Machine-learning estimates, not calculations

estimated r2SCAN run on Al2O3 in C2/m, Te migration by the vacancy mechanism, θ-phase, on O's site, paired with a vacancy of O, charge -2 finished: migration barrier = 4.65 eV
ML-estimated r2SCAN run on GeO2 in P42/mnm, W_Ge–V_Ge complex [-2], rutile finished: kinetic barrier to long-range diffusion = 3.56 eV
ML-HSE06 run on SnO2 in P42/mnm, migration of interstitial Hf, rutile, charge +2 finished: migration barrier = 1.86 eV
ML-r2SCAN run on 3C-SiC, Mn(C) diffusing via V(C) with charge 0 finished: kinetic barrier to long-range diffusion = 5.06 eV
estimated r2SCAN run on fluorite-type CoSi2, In on Si moving with a neighbouring V_Si finished: kinetic barrier to long-range diffusion = 2.25 eV
ML-estimated r2SCAN run on ZnSe, Pd in interstitial configuration in the +2 charge state, zinc-blende finished: energy barrier for diffusion (excluding formation) = 0.61 eV
estimated r2SCAN run on MgO in Fm-3m, interstitial Ti in charge state 0, rock-salt finished: migration barrier = 0.77 eV
estimated r2SCAN run on ZrO2, Zn atom at an interstitial site [0], monoclinic finished: migration barrier = 2.24 eV
surrogate r2SCAN run on zinc-blende AlAs, Si atom at an interstitial site with charge +2 finished: activation energy for migration = 1.19 eV
estimated r2SCAN run on ZnS in F-43m, Ge_Zn + V_Zn complex in charge state 0, zinc-blende finished: migration energy = 1.88 eV
ML-estimated HSE06 run on rhombohedral LiTaO3, As interstitial in charge state +3 finished: energy barrier for diffusion (excluding formation) = 1.84 eV
ML-estimated r2SCAN run on CdTe in F-43m, +1 state of mobile interstitial Sc, zinc-blende finished: hopping barrier for long-range diffusion = 0.92 eV